Machine-learning estimates, not calculations

We ran ML-estimated r2SCAN on diffusion of the Fe_Hf-V_Hf complex in HfO2 (Pca2_1) (polar orthorhombic, 5- charge state) and found that its migration barrier is 2.41 eV.

We ran estimated HSE06 on S on N's site next to Zr on Ga's site in wurtzite GaN (P63mc) and found that its binding energy (positive if they attract) (between neutral defects) is -0.73 eV.

When P on Hf's site next to Sr on Zr's site in HfZrO4 (Pc) (an ordered alloy) is calculated with estimated HSE06, the binding energy (positive if they attract) (P_Hf(+1) + Sr_Zr(-2) → P_Hf–Sr_Zr(-1)) is 1.09 eV.

When the Be_C–Ge_Si pair in 4H-SiC is calculated with surrogate HSE06 (remark: shallow levels aren't counted), the transition level above valence band (0/-1) is 0.98 eV.

We ran ML-predicted HSE06 on Al on Si's site next to interstitial Na in diamond cubic Si (Fd-3m) and found that its binding energy (positive if they attract) (Al_Si(-1) + Na_i(+1) → Al_Si–Na_i(0)) is 0.57 eV.

We ran estimated HSE06 on the Cl_N–O_N pair in AlN and found that its binding energy (positive if they attract) (Fermi level at mid-gap) is -0.94 eV.

We ran estimated HSE06 on the Ti_Al–Co_i pair in θ-Al2O3 and found that its binding energy (positive if they attract) (Fermi level at the conduction band's bottom) is 0.46 eV.

We ran ML-HSE06 on the V_N–Cr_i pair in h-BN (remark: shallow levels aren't counted) and found that its transition level below conduction band (0/-1) is 0.89 eV.

When the S_O–O_i pair in baddeleyite (ZrO2) is calculated with ML-HSE06 (remark: shallow levels aren't counted), the transition level below conduction band (+2/0) is 2.67 eV.

When the Mg_Ge–N_i pair in argutite (GeO2) is calculated with ML-estimated HSE06, the binding energy (positive if they attract) (between neutral defects) is 3.49 eV.